Surrogate-model predictions

Crystal; Functional; Separation work [J/m2]
Fddd TiSi2(010) on P6/mmm SrPd5(10-10); ML-predicted r2SCAN+rVV10; 4.25
cubic TiC (100)/orthorhombic Ir₃Si₄ (100) interface; ML-predicted r2SCAN+rVV10; 3.16
P21/c LaTaO4(001) on R-3m KErTe2(10-14); ML-predicted r2SCAN+rVV10; 0.73
P63/mmc Ta4AlC3(0001) on Im-3m K(111); ML-predicted r2SCAN+rVV10; 1.01